* Fm-3m MgO(100) on Pnma LaLuO3(100): ML-r2SCAN+rVV10 with HSE06 band edges valence band offset (film relative to the substrate) 0.08 eV
* strontium magnesium rhodium fluoride (SrMgRhF7) (P21/c, #14), (12-1) surface: ML-r2SCAN+U E_vac − E_VBM 7.04 eV
* cadmium nickel fluoride (CdNiF6) (R-3, #148): ML-DFT (r2SCAN) bulk elastic modulus 35.5 GPa
* potassium bismuth tin sulfide (K3Bi3SnS8) (Cm, #8), at 300 K: ML-r2SCAN+rVV10 κL (isotopically pure) 1.06 W/m·K
* ZrS2 monolayer contacted by Ti3C2Cl2: ML-r2SCAN+rVV10 work of adhesion W_adh for rigid separation 0.25 J/m^2
* scandium magnesium antimonide (ScMg2Sb2) (P4/nmm, #129), (100) surface: ML-r2SCAN+rVV10 workfunction 3.84 eV
* strontium hafnium oxide (Sr3Hf2O7) (I4/mmm, #139): ML-r2SCAN+rVV10 directionally averaged lattice thermal conductivity κl at 300 K for a monoisotopic composition (Peierls–Boltzmann equation, r2SCAN) 2.76 W/m·K
* SnGeO (P-1): ML-r2SCAN+rVV10 ΔHf -0.91 eV/atom
* magnesium zirconium carbide (MgZr4C5) (I4/m, #87), (310) surface: ML-DFT (r2SCAN) workfunction 4.28 eV
* film of Ca(111) on YAlO3(100): ML-r2SCAN+rVV10 with HSE06 band edges electron injection barrier 2.23 eV
* Bi3AsO7 (P-1, #2), V_Bi migration, ion charge: 2, path: the easiest: ML-HSE06 on a learned potential's paths migration energy 1.58 eV
* Sn (I41/amd, #141), isolated Co solute atom: ML-DFT (r2SCAN) ΔH_sol (elemental solute reference) 1.30 eV
* Sn0.06Si0.45Te0.49 glass: ML-r2SCAN with HSE06's shift (remark: a learned potential made the glass; this method failed a lab check) estimated E_Tauc 0.99 eV
* Th-Rh compound ThRh (Pnma, #62): ML-DFT (r2SCAN) plasma frequency ωp 4.08 eV
* amorphous Al54Co46 oxide: ML-r2SCAN+rVV10 (remark: a learned potential made the glass) formation energy per atom -2.59 eV/atom
* strontium tin niobium oxide (Sr6SnNb4O18) (R-3m, #166), substitutional I on the O site (I_O): ML-r2SCAN with HSE06 band edges (remark: further charges may be stable) (+1/0) CTL above the VBM 3.97 eV
* Cu3NbS4(100) covered by TaGe2(10-10): ML-r2SCAN+rVV10 with HSE06 band edges (remark: this method failed a lab check) electron injection barrier 0.83 eV
* ordered MgSn0.5Ge0.5As2 (I-4, #82), As vacancy (V_As): ML-r2SCAN+rVV10 with HSE06 band edges (remark: further charges may be stable) (+1/0) CTL above the VBM 0.45 eV
* film of Cu(001) on ThO2(110): ML-r2SCAN+rVV10 (remark: this method failed a lab check) work of separation W_sep 1.06 J/m^2
* sodium scandium oxide (NaScO2) (R-3m, #166): ML-DFT (r2SCAN) static k value 14.0
* LaP(100) covered by PtSe2(0001): ML-r2SCAN+rVV10 with HSE06 band edges (remark: this method failed a lab check) electron injection barrier -0.06 eV
* monolayer WSSe (Se side down) on Ru(10-10): ML-r2SCAN+rVV10 with HSE06 band edges (remark: this method failed a lab check) electron injection barrier 1.00 eV
* bismuth calcium oxide (Bi2CaO6) (P42/mnm, #136), (221) surface: ML-DFT (r2SCAN) E_vac − E_VBM 6.56 eV
* Al(Pd) alloy at 900 K: ML-DFT (r2SCAN) ΔG_seg (bulk → GB) -0.36 eV
* amorphous Be0.9Ti0.1O1.1 on GaN: ML-r2SCAN with hybrid band edges (remark: a learned potential made the glass; this method failed a lab check) conduction band offset (insulator relative to the semiconductor) 2.03 eV
* Y0.55Ta0.45O1.95 glass: ML-r2SCAN+rVV10 (remark: a learned potential made the glass) formation energy per atom -3.51 eV/atom
* TiSi2(010) [Fddd]/Li2AgSb(110) stack: ML-r2SCAN+rVV10 (remark: this method failed a lab check) work of separation W_sep 1.46 J/m^2
* barium yttrium rhodium oxide (Ba3YRhO6) (P1, #1): ML-DFT (r2SCAN) ε_inf 4.66
* Mg6Tc5B4Rh4W5 (001) surface (P4/mmm, #123): ML-DFT (r2SCAN) E_surf 1.33 J/m^2
* Sn0.62Ga0.23Hf0.09Ge0.06O1.885 glass: ML-r2SCAN+rVV10 (remark: a learned potential made the glass) elastic modulus (E) 129 GPa
* magnesium titanium oxide (MgTiO3) (P-1, #2), (20-1) surface: ML-DFT (r2SCAN) E_surf 0.93 J/m^2
* ordered Sr0.5Ca0.5P (P-62m, #189), substitutional Se on the P site (Se_P): ML-r2SCAN+rVV10 with HSE06 band edges (remark: further charges may be stable) (+1/0) CTL above the VBM 0.18 eV